Calculated results with some random noise added

beta-Ga2O3 (C2/m), C on O's site next to interstitial H by approximate DFT-HSE06 -> binding energy (energy cost of separating the pair) for neutral defects 1.36 eV
c-diindium trioxide, vacancy-hydrogen pair (V_{O}–Hᵢ) by approximate DFT-HSE06 (remark: the atom fills the vacancy) -> binding energy (energy cost of separating the pair) for EF at the CBM 0.62 eV
4H-carborundum, carbon-chlorine pair (C_{Si}–Cl_{C}) by approximate DFT-HSE06 (remark: C_Si–Cl_C can rearrange into a lower defect) -> binding energy (energy cost of separating the pair) for C_{Si}× + Cl_{C}•• ⇌ (C_{Si}-Cl_{C})•• 2.47 eV
cubic boron nitride, beryllium-carbon pair (Be_{B}–C_{B}) by approximate DFT-HSE06 -> binding energy (energy cost of separating the pair) for EF at midgap 0.69 eV